# Approximate values from a learned model for real and hypothetical materials

With ML-r²SCAN, we obtain for intermetallic Ca2Ag3InAl4 in P-4m2, No. 115 a K0 of 67 GPa.

With ML-r2SCAN with HSE06's shift, we obtain for amorphous Zr92Al8 oxide (remark: a learned potential made the glass; this method failed a lab check) an estimated Tauc band gap of 5.11 eV.

Calculations on a film of LaRu2(100) on GeSb2Te4(0001) with ML-r2SCAN+rVV10 (remark: this method failed a lab check) yield an interfacial work of separation of 2.26 J m⁻².

Calculations on Y4BiTe2Se in P2/m, No. 10 with ML-r2SCAN+rVV10 yield a K0 of 68 GPa.

Calculations on La3In on Si(110) with ML-r²SCAN yield an interface energy E_int of -0.82 J m⁻².

Calculations on Sr2Mn3CuTe9Pt2 in P3m1, No. 156 with ML-r²SCAN yield a plasma frequency of 2.17 eV.

Calculations on a film of Ac2O3(0001) on LuS(100) with ML-r2SCAN+rVV10 (remark: this method failed a lab check) yield an interfacial work of separation of 1.36 J m⁻².

With ML-r2SCAN+rVV10, we obtain for a film of Co2FeGa(110) on TiS3(10-1) (remark: this method failed a lab check) an interfacial work of separation of 1.91 J m⁻².

Calculations on Al2SnSe4 in P21/m with ML-HSE06 yield an optical dielectric constant of 7.35.

Calculations on LiAg(CN)2 in I-42d, No. 122 with ML-r²SCAN (remark: without LO-TO splitting) yield a maximum zone-center phonon frequency (no LO-TO splitting) of 2346 cm-1.

Calculations on intermetallic Ga7LaCo10Al12 in Amm2, No. 38 with ML-r²SCAN yield a ΔEf of -0.39 eV atom⁻¹.

Calculations on intermetallic Sc3Mg3Ga2 in Pmmm, No. 47 with ML-r²SCAN yield an estimated bandgap energy of 0.00 eV.

With ML-r²SCAN, we obtain for Ba2SrMg3Zn3N6 in C2/m, No. 12 an estimated bandgap energy of 1.50 eV.

With ML-HSE06, we obtain for C at the N position (C_N) in Ca3BN3 in P4/mmm, No. 123 (remark: further charges may be stable) a charge-state transition level (0/-1) referenced to the VBM of 0.10 eV.

With ML-RPBE, we obtain for the (113) Pd6As5Ti surface in Pmmm, No. 47 a RPBE adsorption energy of O of -0.16 eV.

Calculations on intermetallic CsTi4In3Au2 in Fmm2, No. 42 with ML-r²SCAN yield an estimated bandgap energy of 0.00 eV.

Calculations on BaSrCeZrO6 in P-1, No. 2 with ML-G0W0 with spin-orbit coupling yield an estimated bandgap energy of 4.81 eV.

With ML-r²SCAN, we obtain for Zr6PdP2 in R-3m a K0 of 130 GPa.

With ML-r2SCAN with HSE06 band edges, we obtain for P on O's site in LiPrO2 in P21/c (in the growth that favours it most) (remark: further charges may be stable) a defect formation enthalpy with the Fermi energy at midgap of 2.67 eV.

With ML-r²SCAN, we obtain for Sc6AlIrO12 (scandium aluminum iridium oxide) in P2_1/m, No. 11 (remark: without LO-TO splitting) a maximum zone-center phonon frequency (no LO-TO splitting) of 733 cm-1.

Calculations on intermetallic Ni4Pd13Sn3 in P4mm, No. 99 with ML-r²SCAN yield a K0 of 171 GPa.

Calculations on the NbC(100)/single-layer α-In2Se3 (tetrahedral In down) junction with ML-r2SCAN+rVV10 with HSE06 band edges (remark: this method failed a lab check) yield a ΦBn of 0.00 eV.

With ML-r²SCAN, we obtain for Hf4Cd9Cu3O20 (hafnium cadmium copper oxide) in C2/m, No. 12 (remark: without LO-TO splitting) a maximum zone-center phonon frequency (no LO-TO splitting) of 677 cm-1.

With ML-HSE06, we obtain for the (210) Ca2P2O7 surface in Pnma, No. 62 (from the bulk band edges) a VBM depth below vacuum of 8.23 eV.